Surrogate-model predictions for known or invented materials.

With ML-r2SCAN+rVV10, we obtain for K3NaAl4Ge4Se16 in P-1, triclinic a hole effective mass of 2.7 m₀.

Calculations on tin in aluminum at 550 K with ML-r2SCAN yield a free energy change per solute atom on segregation from the bulk to grain boundaries of -0.7 eV.

Calculations on the CuZn (110)–ML WSi2N4 interface with ML-r2SCAN+rVV10 yield a rigid work of separation of 0.4 J/m2.

With ML-PBE0, we obtain for HgBrF3 in P-6m2, hexagonal (remark: without LO-TO splitting) a highest phonon wavenumber at q = 0 (without LO–TO splitting) of 482 cm^-1.

With ML-r2SCAN+rVV10 with HSE06 band edges, we obtain for a tetragonal AgInSe2 (101)/hexagonal BN (0001) stack a valence band offset (film relative to the substrate) of 1.0 eV.

With ML-r2SCAN+rVV10, quasi-harmonic to first order, we obtain for ordered GaSb0.5P0.5 in P-4m2, tetragonal an average linear CTE at 300 K (r2SCAN) of 6 ppm/K.

Calculations on the InAlAs (In content 43.75%)/AlAsSb (Sb content 37.5%) interface, strained to In0.375Ga0.625As (001) with ML-HSE06+SOC (remark: this method failed a lab check) yield a conduction band offset (second layer relative to the first layer) of 0.2 eV.

With an ML model of the study of a defect (r2SCAN+rVV10, against HSE06's band edges), we obtain for interstitial H in SbSi2As9Te3Se3 in R3 (remark: further charges may be stable) a formation energy of the defect with the Fermi level at mid-gap, under growth conditions that favour it of 1.2 eV.

With ML-r2SCAN, we obtain for an isolated Pt impurity in bcc elemental antimony a heat of solution ΔH_sol from the pure element of -0.6 eV.

With ML-r2SCAN+rVV10, we obtain for V2NiSe4 (2L) (remark: this method failed a lab check) a work of separation of 0.38 J/m2.

With ML-r2SCAN+rVV10, we obtain for the rhombohedral SnSb2Te4 (0001)/hexagonal AlN (0001)A interface (remark: this method failed a lab check) a work of separation of 1.0 J/m2.

Calculations on GaAs0.875P0.125/In0.1875Al0.8125As0.0625P0.9375 on GaAs(001) with ML-HSE06+SOC (remark: this method failed a lab check) yield a conduction band offset (second layer relative to the first layer) of -0.2 eV.

With ML-r2SCAN+rVV10 with HSE06 band edges, we obtain for a tetragonal AgGaS2 (101)/rhombohedral IrF3 (01-12) stack a valence band offset (film relative to the substrate) of 0.1 eV.

Calculations on TaIr3 on InGaP2 (110) with ML-r2SCAN with HSE06 band edges (remark: this method failed a lab check) yield a Schottky barrier to the conduction band of 0.7 eV.

With ML-HSE06, we obtain for the ordered Hg0.4Cd0.6Se (1 1 2) surface in Imm2, orthorhombic (from the bulk band edges) an ionization potential of 6.0 eV.

Calculations on barium indium oxide (BaIn2O2) in I4/mmm, tetragonal with ML-r2SCAN yield a bulk modulus B of 56 GPa.